Output of a DFT surrogate for possibly hypothetical materials:

tetragonal In (space group I4/mmm, No. 139), S in dilute solid solution | ML-DFT (r2SCAN) | heat of solution from its element 0.11 eV